# A fitted model's guesses for materials that may not exist (not simulated directly)

crystal; method; remark; W_sep [J/m^2]
Bi₂S₃(100) (Pnma) grown on PbTiO₃(100) (P4mm), lattice match 2; ML-r²SCAN+rVV10; this method failed a lab check; 0.52
Ag(100) (Fm-3m) grown on DyCl₃(001) (Cmcm); ML-r²SCAN+rVV10; this method failed a lab check; 0.30
Ni₃Ge(111) (Pm-3m) grown on NiSb(0001) (P6₃/mmc), lattice match 4; ML-r²SCAN+rVV10; this method failed a lab check; 3.26
KErTe₂(0001) (R-3m) grown on GaN(110) (F-43m), lattice match 2; ML-r²SCAN+rVV10; this method failed a lab check; 0.35
NiGe(101) (Pnma) grown on Pt₅Se₄(001) (P2₁/c); ML-r²SCAN+rVV10; this method failed a lab check; 1.76
TaON(100) (P2₁/c) grown on MnPS₃(001) (C2/m); ML-r²SCAN+rVV10; this method failed a lab check; 0.30
LaBi(100) (Fm-3m) grown on BeAl₂O₄(101) (Pnma); ML-r²SCAN+rVV10; this method failed a lab check; 1.21
Fm-3m ZrB12(111) on Pnma As2Se3(100); ML-r²SCAN+rVV10; this method failed a lab check; 1.42
Ag(100) (Fm-3m) grown on AlGaAs₂(112) (P-4m2) [zincblende (110)]; ML-r²SCAN+rVV10; this method failed a lab check; 1.15
PbTi₃O₇(100) (P2₁/m) grown on MoTe₂(0001) (P6₃/mmc); ML-r²SCAN+rVV10; this method failed a lab check; 0.34
HoHg(100) (Pm-3m) grown on C(111) (Fd-3m), lattice match 2; ML-r²SCAN+rVV10; this method failed a lab check; 5.57
LuS(100) (Fm-3m) grown on RbHoS₂(0001) (R-3m), lattice match 2; ML-r²SCAN+rVV10; this method failed a lab check; 0.16